Machine-learning estimates, not calculations

When interstitial Co next to the O vacancy in theta-Al2O3 (C2/m) is calculated with ML-estimated HSE06 (remark: shallow levels aren't counted), the position of the 0/-1 level above the VBM is 5.98 eV.

When the Au_Si-Be_i pair in silicon is calculated with estimated HSE06 (remark: shallow levels aren't counted), the E(+1/0) − E_VBM is 0.48 eV.

We ran ML-predicted HSE06 on the Hf_Ga-Si_O pair in beta-Ga2O3 (C2/m) (remark: shallow levels aren't counted) and found that its E(+1/-1) − E_VBM is 3.18 eV.

When Nb on the Si sublattice next to one Si atom in place of a host Hf atom in hafnon, HfSiO4 is calculated with ML-HSE06 (remark: shallow levels aren't counted), the thermodynamic 0/-1 level above the valence band is 4.6 eV.

We ran ML-HSE06 on O at an interstitial site and substitutional Sr on the Zr site on neighbouring sites in monoclinic ZrO2 (remark: shallow levels aren't counted) and found that its energy of the -2/-4 transition above the valence band top is 2.86 eV.

We ran estimated HSE06 on Co at an interstitial site paired with one Mo atom in place of a host Hf atom at nearest-neighbour distance in monoclinic HfO2 (P21/c) (remark: shallow levels aren't counted) and found that its thermodynamic charge transition level (0/-1) from the valence band is 4.35 eV.

We ran ML-estimated HSE06 on the F_O-Sn_Y complex in bixbyite Y2O3 (remark: shallow levels aren't counted) and found that its (-2/-3) level measured from the valence band maximum is 5.48 eV.

When interstitial sodium beside arsenic substituting for silicon in quartz (SiO2) (P3221) is calculated with estimated HSE06 (remark: shallow levels aren't counted), the thermodynamic charge transition level (+1/0) from the valence band is 3 eV.

When the first-neighbour pair formed by a single Ge atom replacing Ga and the Ga_i defect in wurtzite GaN is calculated with ML-predicted HSE06 (remark: shallow levels aren't counted), the transition level above valence band (+4/+2) is 1.35 eV.

When a C_i interstitial beside Se at a Si site in 4H-SiC is calculated with ML-predicted HSE06 (remark: shallow levels aren't counted), the +2/+1 thermodynamic level (from VBM) is 0.65 eV.

When the nearest-neighbour configuration of a single Bi atom replacing Si and Sb at a site normally held by Si in zinc-blende SiGe (an ordered alloy) is calculated with estimated HSE06 (remark: shallow levels aren't counted), the energy of the +2/0 transition above the valence band top is 0.76 eV.

We ran surrogate HSE06 on a Se_O substitution paired with a Li_i interstitial in rutile GeO2 (P42/mnm) (remark: shallow levels aren't counted) and found that its energy of the +2/+1 transition above the valence band top is 0.63 eV.

We ran ML-predicted HSE06 on W at a site normally held by Ce paired with one F atom in place of a host O atom at nearest-neighbour distance in fluorite CeO2 (remark: shallow levels aren't counted) and found that its ε(+2/+1) above the valence band maximum is 2.95 eV.

When a complex of a Sn_La substitution and an extra, interstitial Be atom in hexagonal La2O3 (P-3m1) is calculated with ML-estimated HSE06 (remark: shallow levels aren't counted), the transition level above valence band (+3/+1) is 3.31 eV.

We ran ML-predicted HSE06 on the V_Ga-O_i pair in zinc-blende GaP (remark: shallow levels aren't counted) and found that its transition level above valence band (-2/-3) is 1.46 eV.

When a Li interstitial beside Bi in place of one Ge atom in diamond-cubic Ge is calculated with ML-estimated HSE06 (remark: shallow levels aren't counted), the thermodynamic charge transition level (+2/0) from the valence band is 0.58 eV.

When the 1NN complex of Be at a site normally held by Ti with La at a site normally held by Ti in anatase TiO2 (I41/amd) is calculated with ML-HSE06 (remark: shallow levels aren't counted), the ε(+1/0) above the valence band maximum is 0.98 eV.

When the N_O-Cu_i pair in rhombohedral perovskite LaAlO3 is calculated with estimated HSE06 (remark: shallow levels aren't counted), the position of the 0/-2 level above the VBM is 5.17 eV.

When the In_Mo-Ti_Mo pair in 2H-MoS2 is calculated with ML-predicted HSE06 (remark: shallow levels aren't counted), the -1/-2 level relative to the VBM is 0.4 eV.